# Machine-learning estimates (not first-principles results)

Y6Si3As9Pd4Rh12 (Cmc2_1) by ML-r2SCAN → interband imaginary permittivity ε″ at 1.5 eV 21.5
Sc2Pt (Pnma) by ML-r2SCAN → interband imaginary permittivity ε″ at 1.5 eV 20.5
Cu7Ca3 (C2/m) by ML-r2SCAN → interband imaginary permittivity ε″ at 1.5 eV 11.8
La2Fe15Ni3Ge4Pd2 (P-4m2) by ML-r2SCAN → interband imaginary permittivity ε″ at 1.5 eV 26.9
Ba2Pd6AlSb (R-3m) by ML-r2SCAN → interband imaginary permittivity ε″ at 1.5 eV 20.4
Y2Au2Ga3 (C2/m) by ML-r2SCAN → interband imaginary permittivity ε″ at 1.5 eV 29.2
Nb5Rh6Si (Immm) by ML-r2SCAN → interband imaginary permittivity ε″ at 1.5 eV 41.4
Y4Ru5Cu (P4/mmm) by ML-r2SCAN → interband imaginary permittivity ε″ at 1.5 eV 15.6
MgNi4Ga6 (P-6m2) by ML-r2SCAN → interband imaginary permittivity ε″ at 1.5 eV 25.8
Ti6AlN2 (P-62m) by ML-r2SCAN → interband imaginary permittivity ε″ at 1.5 eV 29.6
La3Ir2RhZn3 (P-62m) by ML-r2SCAN → interband imaginary permittivity ε″ at 1.5 eV 27.6
FeNi4Pd (C2/m) by ML-r2SCAN → interband imaginary permittivity ε″ at 1.5 eV 31.5
Mn6Ga5Co5Ni4 (Cmmm) by ML-r2SCAN → interband imaginary permittivity ε″ at 1.5 eV 19.7
CaIr2Al9 (P6/mmm) by ML-r2SCAN → interband imaginary permittivity ε″ at 1.5 eV 18.3
Zr6Mn3Ni11HPd2 (Imm2) by ML-r2SCAN → interband imaginary permittivity ε″ at 1.5 eV 31.1
Sc3As2 (P4/m) by ML-r2SCAN → interband imaginary permittivity ε″ at 1.5 eV 12.2
CaIrZn3 (P4/nmm) by ML-r2SCAN → interband imaginary permittivity ε″ at 1.5 eV 22.6
LaMgZr4Sn18 (Pmma) by ML-r2SCAN → interband imaginary permittivity ε″ at 1.5 eV 42.2
Sr4Ga2CuSn3 (P2/m) by ML-r2SCAN → interband imaginary permittivity ε″ at 1.5 eV 17.8
ZrRu3 (P6_3/mmc) by ML-r2SCAN → interband imaginary permittivity ε″ at 1.5 eV 43.6
Cr3Pd20C6 (Fm-3m) by ML-r2SCAN → interband imaginary permittivity ε″ at 1.5 eV 24.9
TiNiZn2 (F-43m) by ML-r2SCAN → interband imaginary permittivity ε″ at 1.5 eV 27.2
AgCa8Sn2 (C2/m) by ML-r2SCAN → interband imaginary permittivity ε″ at 1.5 eV 17.6
Zn3Ag2Pd5Pt2 (I4/mmm) by ML-r2SCAN → interband imaginary permittivity ε″ at 1.5 eV 23.4
Y2PtGa8 (P4/mmm) by ML-r2SCAN → interband imaginary permittivity ε″ at 1.5 eV 31.0
MgNi4Zn3 (P4/mmm) by ML-r2SCAN → interband imaginary permittivity ε″ at 1.5 eV 21.4
SrIn5O8 (F-43m) by ML-r2SCAN → interband imaginary permittivity ε″ at 1.5 eV 0.76
YGe2 (P6222) by ML-r2SCAN → interband imaginary permittivity ε″ at 1.5 eV 28.5
HfRhIrPt (R3m) by ML-r2SCAN → interband imaginary permittivity ε″ at 1.5 eV 26.6
Ba3La2Ni3O9 (Pm-3m) by ML-r2SCAN → interband imaginary permittivity ε″ at 1.5 eV 1.85
Co4Ru2RhSn (R-3m) by ML-r2SCAN → interband imaginary permittivity ε″ at 1.5 eV 40.2
Nb2P (P21/m) by ML-r2SCAN → interband imaginary permittivity ε″ at 1.5 eV 30.3